ML estimates for real and hypothetical materials:

ML-r²SCAN run on Ac6FeSiMoRh4 [Ama2] finished: Drude plasma frequency = 1.8 eV
ML-r2SCAN+rVV10 run on amorphous GeO2–In2O3 (76.5 mol% GeO2, 23.5 mol% In2O3) (remark: a learned potential made the glass) finished: E_form = -1.7 eV per atom
ML-r2SCAN+rVV10 run on B1 Cs1 Na2 S2 Se1 [Pmmn], (211) slab finished: E_surf = 0.4 J m-2
ML-r2SCAN+rVV10 with HSE06 band edges run on HfC(100) deposited on Ge4As2Te7(0001) (remark: this method failed a lab check) finished: electron injection barrier = 0.1 eV
ML-r2SCAN with HSE06 band edges run on SrGe on GaN(0001) (remark: this method failed a lab check) finished: electron injection barrier = 0.4 eV
ML-r²SCAN run on interface between IrO2 and β-Ga2O3(001) finished: interfacial energy γ = 1.7 J m-2
ML-r²SCAN run on amorphous Zr49Si27P24 (at.%) (remark: a learned potential made the glass) finished: E_form = -0.9 eV per atom
ML-HSE06 with spin–orbit coupling run on Hg0.5625Mg0.4375Se0.1875Te0.8125–Ga0.8125Al0.1875Sb heterointerface, pseudomorphic on In0.75Al0.25Sb(001) (remark: this method failed a lab check) finished: valence band offset ΔEv (positive if lower in Al0.1875Ga0.8125Sb) = -0.7 eV
ML-r2SCAN+rVV10 run on amorphous Ta2O5–Nb2O5–HfO2–TiO2 (64 mol% Ta2O5, 11.4 mol% Nb2O5, 19.3 mol% HfO2, 5.3 mol% TiO2) (remark: a learned potential made the glass) finished: Young's modulus = 93 GPa
ML-r²SCAN run on Hf3La on amorphous ZrO2 (remark: a learned potential made the glass; this method failed a lab check) finished: effective workfunction Φ_eff = 3.6 eV
ML-r²SCAN run on Cd1 P1 Ra1 Se2 Sm1 [Cmcm] finished: shear modulus G = 27 GPa
ML-r2SCAN with HSE06 band edges run on Co3 Fe7 Ge1 O16 Zn1 [P1], substitutional S on the O site, in the growth that favours it most (remark: further charges may be stable) finished: formation energy ΔEf with the Fermi level at the center of the bandgap = 2.0 eV
ML-HSE run on LiPr2OsO6 [P21/c] finished: high-frequency relative permittivity = 4.7
ML-r²SCAN run on O6 Si1 Zr2 [I41/a], (001) slab finished: E_surf = 1.2 J m-2
ML-r²SCAN run on Cs1 Rh1 Se2 [R-3m] finished: conduction-band effective mass = 0.4 m_e
ML-r2SCAN+rVV10 run on ordered Hg0.2Cd0.4Zn0.4 [R-3m], (01-15) slab finished: E_surf = 0.6 J m-2
ML-r²SCAN run on ordered Mg0.5Hg0.25Cd0.25 [P6322] finished: bulk elastic modulus = 54 GPa
ML-r²SCAN run on Ag13 In2 [P-1] finished: predicted energy gap = 0.0 eV
ML-r²SCAN run on Al1 Co1 Cr2 [Pnma] finished: formation energy per atom = 0.0 eV per atom
ML-r²SCAN run on P5 Pt6 Sr2 [C2/m] finished: bulk elastic modulus = 131 GPa
ML-r2SCAN with HSE06's shift run on amorphous Ta5Ge53Te42 (at.%) (remark: a learned potential made the glass; this method failed a lab check) finished: predicted Tauc gap = 0.4 eV
ML-r²SCAN run on Ba(BrO3)2·H2O [C2/c] finished: total (electronic + ionic) dielectric constant = 7
ML-r²SCAN run on Rb16HgCa4P8 [R-3m], temperature: 300 finished: isotopically pure average lattice thermal conductivity at room temperature (r2SCAN, BTE) = 0.4 W/m-K
ML-r²SCAN run on Au2 In2 Ir2 Sb1 Te1 [Amm2], (010) slab finished: E_surf = 0.6 J m-2